According to ML-RPBE, the (001) surface of monoclinic TaCrC (space group Cm) has a RPBE adsorption energy of Cl of -1.98 eV.
At the ML-HSE06 + spin-orbit coupling level, the Cd0.3125Mg0.6875S/In0.5625Ga0.4375P heterojunction, (001) orientation, at the in-plane lattice constant of GaP (remark: this method failed a lab check) shows a valence-band offset (Cd0.3125Mg0.6875S minus In0.5625Ga0.4375P) of -1.66 eV.
At the ML-DD-r2SCANH with spin-orbit coupling level, monoclinic Ge13Mo2O32 (space group C2) shows an estimated band gap Eg of 6.26 eV.
At the ML-r2SCAN+U level, Tl2V3O8 (space group P4bm) (at 300 K) shows a κL (isotopically pure) of 0.95 W m⁻¹ K⁻¹.